ML-r²SCAN predicts that strontium copper arsenide (Sr2Cu6As5) in P42/mnm, tetragonal has a modulus of rigidity of 36 GPa.
ML-r2SCAN+rVV10 gives the Ba-Au-Zn compound Ba3Au3Zn in Cmcm, orthorhombic a modulus of rigidity of 12 GPa.
ML-r²SCAN gives TlHTeO2 in Pnna, orthorhombic a modulus of rigidity of 8 GPa.
ML-r2SCAN+rVV10 gives C11H11NO6 in P-1 a modulus of rigidity of 7 GPa.
ML-r²SCAN predicts that the Co-Ir-Zn compound Co2Ir3Zn3 in P-6m2, hexagonal has a modulus of rigidity of 79 GPa.
ML-r²SCAN predicts that ScBa2AsS6 in P21/c, monoclinic has a modulus of rigidity of 29 GPa.
ML-r²SCAN predicts that PbPa6O12 in I213 has a modulus of rigidity of 64 GPa.
ML-r²SCAN predicts that calcium beryllium oxide (CaBeO2) in I222, orthorhombic has a modulus of rigidity of 70 GPa.
ML-r²SCAN gives the Ba-Ru-Rh-Pt compound Ba6Ru2RhPt in R3, rhombohedral a modulus of rigidity of 9 GPa.
ML-r²SCAN gives FeSn2PPd3 in Cmcm a modulus of rigidity of 43 GPa.
ML-r²SCAN gives lithium yttrium manganese germanide (LiY4MnGe4) in P4/mmm, tetragonal a modulus of rigidity of 55 GPa.
ML-r2SCAN+U predicts that Bi2NbV3P6O24 in P1, triclinic has a modulus of rigidity of 49 GPa.